# Predictions of a model fitted to DFT for known or invented materials

1. ScV2Ge4 in I4/mmm, (101) surface: ML-BEEF-vdW, on RPBE's structures adsorption energy of N by BEEF-vdW -0.7 eV
2. Ga7Ni3Rh4Y in Cmm2, no. 35, (100) surface plane: ML-RPBE adsorption energy of O by RPBE -0.5 eV
3. Hf2O in Pbcn, (110) surface: an ML model of the study of adsorption in HSE06 (starting from r²SCAN's structures) adsorption energy of CO by HSE06 -2.9 eV
4. Cd2MgTe4Zn in I-4, no. 82, (110) surface plane: an ML model of the study of adsorption in HSE06+D4 (starting from r²SCAN's structures) adsorption energy of CO by HSE06+D4 -0.5 eV
5. OSiY3 in Pm-3m, no. 221, (100) surface plane: an ML model of the study of adsorption in HSE06 (starting from r²SCAN+rVV10's structures) adsorption energy of O by HSE06 -3.2 eV
6. AuBa2Pr2 in Cmmm, no. 65, (010) surface plane: ML-RPBE adsorption energy of CO by RPBE -1.5 eV
7. BaCd2ZnTe4 in P-4m2, (103) surface: an ML model of the study of adsorption in HSE06 (starting from r²SCAN's structures) adsorption energy of H by HSE06 1.3 eV
8. As7Co12Tm2 in P-6, no. 174, (10-10) surface plane: ML-DFT (r2SCAN) adsorption energy of H2O by r2SCAN -1.0 eV
9. B6In3Nd2 in C2/c, no. 15, (11-1) surface plane: an ML model of the study of adsorption in HSE06 (starting from r²SCAN's structures) adsorption energy of O by HSE06 -1.2 eV
10. AgAl4Pt7Ti4 in Pmmm, no. 47, (103) surface plane: an ML model of the study of adsorption in HSE06 (starting from r²SCAN's structures) adsorption energy of OH by HSE06 -1.7 eV
11. Cu2GaSr2 in C2/c, no. 15, (11-3) surface plane: an ML model of the study of adsorption in HSE06+D4 (starting from r²SCAN's structures) adsorption energy of OH by HSE06+D4 -2.0 eV
12. Ga8Mn4Sc in I4/mmm, no. 139, (100) surface plane: ML-RPBE adsorption energy of O by RPBE -0.7 eV
13. Ga3Fe8Co4Cu6 in P4mm, (101) surface: ML-DFT (r2SCAN) adsorption energy of O by r2SCAN -0.8 eV
14. In13Pd9Zn2 in P3, no. 143, (10-11) surface plane: ML-DFT (r2SCAN) adsorption energy of C by r2SCAN 4.2 eV
15. zirconium tin carbide (Zr2SnC) in P6_3/mmc, no. 194, (0001) surface plane: ML-RPBE adsorption energy of H by RPBE -1.3 eV
16. MoNi2Si6 in Immm, no. 71, (001) surface plane: ML-BEEF-vdW, on RPBE's structures adsorption energy of O by BEEF-vdW -0.3 eV